Estimates, from a fitted model

For each compound: ML-estimated enthalpy of formation from the elements [eV/atom]; ML-estimated hardness [gigapascals]
Cl6F6 -0.50, 0.67
Ba3O25Sr3Ti2V6 -2.99, 4.6
O7P2S -1.91, 3.9
Ca4I14Mg3 -1.61, 0.8
Bi3F12MnTl -2.43, 1.6
MnSi3 -0.22, 11
BrGd7Hf6O22 -3.78, 10
Ag2RuO3 -0.66, 3.8
As3HgSn2 (space group No. 36) -0.06, 2.5
O17Pr2Pt4Tb4 -2.51, 11
Ge2Pd7 -0.45, 3.8
GdHf (space group No. 221) -0.09, 1.3
Cs3LiMo2O8 -2.25, 2.0
ClNi2 -0.40, 2.0
Sn4Bi2Te7 -0.30, 0.55
CeO6Zr2 -3.73, 10